Machine-learning estimates, not calculations

Formula, Method, Remark, W_sep [J/m2]
tetragonal TiAlN2(110) [rock salt (100)]/hexagonal YCu5(0001) interface, ML-predicted r2SCAN+rVV10, -, 1.8
hexagonal SrAg5(10-10)/rhombohedral TeO3(11-20) interface, ML-predicted r2SCAN+rVV10, this method failed a lab check: work of separation, 3.97
trigonal SiO2(10-10)/rhombohedral KLaTe2(0001) interface, ML-predicted r2SCAN+rVV10, -, 0.94
I4/mmm MoSi2(110) on C2/m Ni3Sn4(001), ML-predicted r2SCAN+rVV10, -, 2.67
trigonal SnS2(0001)/triclinic In4Sn3O12(01-1) interface, ML-predicted r2SCAN+rVV10, -, 0.37
rhombohedral KLaTe2(0001)/cubic PbTe(111) interface, ML-predicted r2SCAN+rVV10, -, 0.84
Sn(100)/Y2Si2O7(110), ML-predicted r2SCAN+rVV10, this method failed a lab check: a work of adhesion's change between two substrates, 0.48
trigonal MgBe2N2(0001)/hexagonal MoSe2(0001) interface, ML-predicted r2SCAN+rVV10, -, 0.36
cubic Pb(110)/orthorhombic Cu3Al(100) interface, ML-predicted r2SCAN+rVV10, -, 1.59
cubic NbN(100)/cubic ErMg(100) interface, ML-predicted r2SCAN+rVV10, -, 2.44
tetragonal Sn(100)/orthorhombic Ni2Si(001) interface, ML-predicted r2SCAN+rVV10, -, 2.43
cubic Nb(100)/tetragonal Ir3Si(001) interface, ML-predicted r2SCAN+rVV10, -, 5.56